Machine-learning estimates, not calculations

When P6/mmm VB2(10-12) on Pnma AlO2H(100) is calculated with surrogate r2SCAN+rVV10 (remark: this method failed a lab check: work of separation), the interfacial work of separation is 0.8 J/m².
We ran surrogate r2SCAN+rVV10 on Sb2O3(100) with a Be(0001) overlayer (remark: this method failed a lab check: a work of adhesion's change between two substrates) and found that its interfacial work of separation is 0.2 J/m².
When Ccce AuSn4(001) on P63/mmc Mg(0001) is calculated with surrogate r2SCAN+rVV10, the interfacial work of separation is 1.2 J/m².
When TlInTe2(100) covered by NiMnSb(111) is calculated with surrogate r2SCAN+rVV10 (remark: this method failed a lab check: work of separation), the interfacial work of separation is 1.3 J/m².
We ran surrogate r2SCAN+rVV10 on PtF4(010) covered by Pt(111) (remark: this method failed a lab check: work of separation) and found that its interfacial work of separation is 1.2 J/m².
When K2Se(111) covered by TaIr3(110) is calculated with surrogate r2SCAN+rVV10 (remark: this method failed a lab check: work of separation), the interfacial work of separation is 0.9 J/m².
When BaMoO3(100) covered by body-centered cubic W(100) is calculated with surrogate r2SCAN+rVV10, the interfacial work of separation is 3.6 J/m².
We ran surrogate r2SCAN+rVV10 on Pm-3m TmIn3(100) on Fm-3m KBr(100) (remark: this method failed a lab check: work of separation) and found that its interfacial work of separation is 0.6 J/m².
When InVO4(010) covered by CrO2(101) is calculated with surrogate r2SCAN+rVV10 (remark: this method failed a lab check: work of separation), the interfacial work of separation is 1.4 J/m².
We ran surrogate r2SCAN+rVV10 on HfB2(10-11) covered by In(001) and found that its interfacial work of separation is 1.8 J/m².
When Si(100) covered by Cu2ZnSnS4(100) is calculated with surrogate r2SCAN+rVV10, the interfacial work of separation is 2 J/m².
When ErNiSb(110) covered by AgAlTe2(110) is calculated with surrogate r2SCAN+rVV10, the interfacial work of separation is 1.4 J/m².